Within ML-DFT (r2SCAN), PrPdIn5 [P4/mmm] is found to have a Poisson's ratio (μ) of 0.297.
monoclinic C20H12PbN2O4 [C2/c, No. 15] was studied in ML-r2SCAN+rVV10, where its vibrational contribution to the free energy at 100 K equals 193.6 meV/atom.
monoclinic C18H17BrN2O2 [P21, No. 4] was studied in ML-r2SCAN + spin-orbit coupling, where its SOC-induced valence-band spin splitting equals 0.04 meV.
Within ML-DFT (r2SCAN), Re2CrO7 [I-4m2] is found to have an absolute spin polarisation at the Fermi level of 2.1 %.
Within ML-r2SCAN+U+rVV10, monoclinic Fr4Mn2Tl3SbCl18 [P21, No. 4] is found to have a maximum sphere-projected spin moment of 4.17 μB.
triclinic Th6Re4C9 [P-1, No. 2] was studied in ML-r2SCAN+rVV10, where its density of states at the Fermi level equals 0.336 per eV per atom.
Within ML-r2SCAN+rVV10, Fd-3m LaRu2(100) on Fm-3m CaF2(111) is found to have a d_min (film–substrate) of 2.38 Å.
Within ML-DFT (r2SCAN), orthorhombic Ni5RuPd6 [Cmmm, No. 65] is found to have a minimum unscreened plasma frequency of 4.65 eV.
tetragonal YPd2GaZn [P4/nmm, No. 129] was studied in ML-DFT (r2SCAN), where its cohesive energy equals 4.09 eV atom⁻¹.
Within ML-r2SCAN+rVV10, the La (0001) (P63/mmc)/Rb2TeCl6 (111) (Fm-3m) interface is found to have an interfacial dipole energy of -0.56 eV.
rhombohedral SrCaSi2F12 [R-3m, No. 166] was studied in ML-DFT (r2SCAN), where its vibrational contribution to the free energy at 50 K equals 66.6 meV/atom.
the Er/α-Ga2O3 (0001) contact was studied in ML-r2SCAN with HSE06 band edges (remark: this method failed a lab check; 4f levels left out), where its p-type Schottky barrier height equals 4.60 eV.
MgSnB2Sb2P2 [P-1] was studied in ML-r2SCANh, where its estimated minimum direct band gap equals 1.14 eV.
Within ML-r2SCAN+rVV10, amorphous silicon yttrium aluminum oxynitride (Si0.7Y0.21Al0.09O1.084N0.51) (remark: a learned potential made the glass) is found to have a mean cation coordination number of 4.52.
Within ML-DFT (r2SCAN), BaPt2Ga5 [Immm] is found to have a real part of the dielectric constant at a wavelength of 633 nm of -9.1.
trigonal Sr6V5O15 [P321, No. 150] was studied in ML-r2SCAN+U, where its site magnetic moment (max.) equals 1.45 μB.
trigonal CaHf4Ti5C6N4 [P-3m1, No. 164] was studied in ML-DFT (r2SCAN), where its imaginary part of the interband dielectric function at 2 eV equals 8.8.
orthorhombic SrYCuSe3 [Cmcm, No. 63] was studied in ML-DFT (r2SCAN), where its hole effective mass along the c axis equals 1.09 m_e.
Within ML-DFT (r2SCAN), orthorhombic Gd5Pt2In4 [Pbam, No. 55] is found to have an absorption cross section per unit volume of a small sphere in water from 700 to 1350 nm of 5.56 μm²/μm³.
trigonal Zn4Cu8P7N [P-3m1, No. 164] was studied in ML-r2SCAN+rVV10, where its density of states at the Fermi level equals 0.321 per eV per atom.
FeZr2Rh9 [P4/mmm] was studied in ML-DFT (r2SCAN), where its reflectivity for light of wavelength 550 nm equals 61.5 %.
rhombohedral La2NiAl6Si4 [R-3m, No. 166] was studied in ML-DFT (r2SCAN), where its universal anisotropy factor AU equals 0.245.
Within ML-DFT (r2SCAN), SrCa2RuH8 [P-3m1] is found to have a total IR intensity of 12129 km/mol.
Al_N in monoclinic C9H5N3 [P21/c, No. 14] was studied in ML-r2SCAN+rVV10 with HSE06 band edges (remark: further charges may be stable), where its Ec − ε(+1/0) equals 2.52 eV.
Within ML-DFT (r2SCAN), HfV2In4 [I4/mmm] is found to have a density of states at the Fermi level of 0.270 per eV per atom.
tetragonal OsIr2 [I4/mmm, No. 139] was studied in ML-DFT (r2SCAN), where its formation energy per atom including spin-orbit coupling equals -0.01 eV atom⁻¹.
Within ML-DFT (r2SCAN), orthorhombic KSn2Ge3 [Cmcm, No. 63] is found to have a ρλ product along the least favorable axis of 135 ×10⁻¹⁶ Ω m².
Within ML-DFT (r2SCAN), tetragonal HfNi5P [P4/mmm, No. 123] is found to have a single-crystal elastic constant C44 of 73.9 GPa.
Sm8Hf3Zr3O24 [P1] was studied in ML-DFT (r2SCAN), where its density-of-states mass md* for holes equals 6.3 m_e.
tetragonal Y2RhCu3Ge4 [P-4m2, No. 115] was studied in ML-DFT (r2SCAN), where its reflectivity for light of wavelength 633 nm equals 56.7 %.
Sr2Fe2O7 [Fd-3m] was studied in ML-DFT (r2SCAN), where its density of states at the Fermi level equals 0.236 per eV per atom.
Within ML-r2SCAN+rVV10 with HSE06 band edges, Rh on Sb's site in CdAlSbS [R3m] (in the growth that favours it most) (remark: further charges may be stable) is found to have an energy of formation for net charge -1 with the electron chemical potential at the VBM of 3.00 eV.